{"compound": "As1 Mg1 P1 Sn1", "space_group": "#33", "method": "ML-DFT-r2SCAN", "electron effective mass m* [mₑ]": 0.137}
{"compound": "As2 Na1 S7 Sc1", "space_group": "#5", "method": "ML-DFT-r2SCAN", "electron effective mass m* [mₑ]": 1.09}
{"compound": "calcium nickel iridium oxide (CaNiIrO6)", "space_group": "#163", "method": "ML-DFT-r2SCAN", "electron effective mass m* [mₑ]": 5.3}
{"compound": "C10H4O2S2", "space_group": "#14", "method": "ML-r2SCAN+rVV10", "electron effective mass m* [mₑ]": 3.7}